Surrogate-model predictions

Crystal; Functional; Remark; Ideal work of separation [J/m²]
face-centered cubic Pb(110)/cubic LaNi2(100) interface; ML-r2SCAN+rVV10; -; 2.1
B2 PrCd(100)/rhombohedral B13C2(01-12) interface; ML-r2SCAN+rVV10; -; 3.9
hexagonal NbSi2(0001)/cubic NiAl(111) interface; ML-r2SCAN+rVV10; -; 4
tetragonal Ca3BN3(110)/tetragonal ScPO4(110) interface; ML-r2SCAN+rVV10; -; 0.8
RuAl(110)/Si-terminated La2SiO5(010); ML-r2SCAN+rVV10; this method failed a lab check: a work of adhesion's change between two substrates; 1
cubic Ta3Al2C(110)/NaCl-type KI(110) interface; ML-r2SCAN+rVV10; this method failed a lab check: work of separation; 0.7
cubic ZnSe2(110)/NaCl-type NaI(110) interface; ML-r2SCAN+rVV10; -; 0.6
Pnma SrH2(100) on Fm-3m CaF2(110); ML-r2SCAN+rVV10; -; 0.8